Surrogate-model predictions

1. Ti2Se(110) [Pnnm] with a Pb(111) [Fm-3m] overlayer: ML-predicted r²SCAN+rVV10 ideal work of separation 2 J/m2
2. BaHfN2(001) [P4/nmm] with a ScAl3(111) [Pm-3m] overlayer: ML-predicted r²SCAN+rVV10 (remark: this method failed a lab check: work of separation) ideal work of separation 0.9 J/m2
3. R-3c TeO3(01-12) on P42/nmc HfO2(001): ML-predicted r²SCAN+rVV10 ideal work of separation 2.2 J/m2
4. TaN(100) [Fm-3m] with a NbRh3(100) [Pm-3m] overlayer: ML-predicted r²SCAN+rVV10 ideal work of separation 3.8 J/m2